None of the values below was calculated or measured; each is a machine-learned estimate of what the named method would yield. Some random noise has been added.

Turning to an extra Al atom between lattice sites placed at the amorphous La0.8Si0.2O1.6-on-Si(001) interface (remark: an idealized interface; a learned potential made the glass), the estimated r2SCAN interfacial dopant segregation energy amounts to about -0.8 eV.
In estimated r2SCAN, the bulk-to-interface segregation energy associated with S on a host lattice site at the boundary between Si(111) and a film of PdGa (remark: an idealized interface) is -2.8 eV.
For an interface between Y2Au (relaxed from COD 2018284) and Si(001) containing Ge at a site normally held by Si (remark: an idealized interface), the best-site segregation energy expected from estimated r2SCAN is -0.2 eV.
The estimated r2SCAN data give the interfacial dopant segregation energy for the In_Si substitutional defect at the MoNi4/Si(111) interface (remark: an idealized interface) as -1.2 eV.
Within estimated r2SCAN, the bulk-to-interface segregation energy for amorphous Ba0.8La0.2O1.1 on Si(001) with an interstitial Cr atom at the interface (remark: an idealized interface; a learned potential made the glass) comes to -0.9 eV.
The estimated r2SCAN number for the best-site segregation energy of interstitial Ni at the interface of Si(001) with an overlayer of Ca5Ge3 (remark: an idealized interface) is -1.1 eV.
If estimated r2SCAN is used for the LaZn5/Ge(001) interface with the Cl interstitial (remark: an idealized interface), the resulting segregation energy (minimum dopant energy over interface sites minus its energy within the semiconductor) is -3.2 eV.
The table lists the estimated r2SCAN minimum segregation energy (interface minus semiconductor interior, at the most favourable site) for interstitial F at the SiGe3(001) face beneath a layer of amorphous Al0.7Ca0.3O1.35 (remark: an idealized interface; a learned potential made the glass) as -2.1 eV.
